Crystal, Theory, Remark, Elastic modulus [GPa]
"Nb–Te–S glass (27 at.% Nb, 8 at.% Te and 65 at.% S)", ML-r²SCAN+rVV10, a learned potential made the glass, 34.4
"Fe–Ge–S glass (56 at.% Fe, 19 at.% Ge and 25 at.% S)", ML-r²SCAN+rVV10, a learned potential made the glass, 91
InZnWTiOx glass (In:Zn:W:Ti = 71:20:5:4), ML-r²SCAN+rVV10, a learned potential made the glass, 103
"non-crystalline Zr–Hf–Zn–Cu (54 at.% Zr, 25 at.% Hf, 11 at.% Zn and 10 at.% Cu)", ML-DFT-r2SCAN, a learned potential made the glass; the modulus is about 15% above a fully relaxed glass's, 73
amorphous Ge24Te50S26, ML-r²SCAN+rVV10, a learned potential made the glass, 18.9
"SiCN glass (atomic ratio Si:C:N = 50:33:17, 2.617 g/cc)", ML-r²SCAN+rVV10, a learned potential made the glass, 228
"Si-B-Al-O-N glass (cation ratio Si:B:Al = 83:12:5, N/(N+O) = 0.56)", ML-r²SCAN+rVV10, a learned potential made the glass, 166
amorphous Zr65Si35 oxynitride with 29% N, ML-r²SCAN+rVV10, a learned potential made the glass, 132
amorphous S8As7Se85, ML-r²SCAN+rVV10, a learned potential made the glass, 11.6
In-W-O glass (cation ratio In:W = 79:21), ML-r²SCAN+rVV10, a learned potential made the glass, 90
amorphous Fe81Hf19, ML-DFT-r2SCAN, a learned potential made the glass; the modulus is about 15% above a fully relaxed glass's, 132
amorphous In58Sn28Mo14 oxide, ML-r²SCAN+rVV10, a learned potential made the glass, 104
"Si-B-Ta-Li-O-N glass (cation ratio Si:B:Ta:Li = 44:22:19:15, N/(N+O) = 0.3)", ML-r²SCAN+rVV10, a learned potential made the glass, 93
"Si-Ca-O-N glass (cation ratio Si:Ca = 93:7, N/(N+O) = 0.83)", ML-r²SCAN+rVV10, a learned potential made the glass, 211
amorphous Hf66Ta19Al10Si5 oxide, ML-r²SCAN+rVV10, a learned potential made the glass, 135
amorphous C61B21H18 at 1.916 g/cm³, ML-r²SCAN+rVV10, a learned potential made the glass, 173
"Ge–Te–O glass (10 at.% Ge, 13 at.% Te and 77 at.% O)", ML-r²SCAN+rVV10, a learned potential made the glass, 50.7
LuTaHfOx glass (Lu:Ta:Hf = 49:30:21), ML-r²SCAN+rVV10, a learned potential made the glass, 120
TiGeTaOx glass (Ti:Ge:Ta = 51:30:19), ML-r²SCAN+rVV10, a learned potential made the glass, 88
amorphous Sr52Ti32C16 oxide, ML-r²SCAN+rVV10, a learned potential made the glass, 62
ZnInGaSnOx glass (Zn:In:Ga:Sn = 74:14:8:4), ML-r²SCAN+rVV10, a learned potential made the glass, 98
AlNaTeOx glass (Al:Na:Te = 74:16:10), ML-r²SCAN+rVV10, a learned potential made the glass, 111
amorphous Ba67W19Ag14 oxide, ML-r²SCAN+rVV10, a learned potential made the glass, 39.8
"Hf-Y-O-N glass (cation ratio Hf:Y = 74:26, N/(N+O) = 0.5)", ML-r²SCAN+rVV10, a learned potential made the glass, 145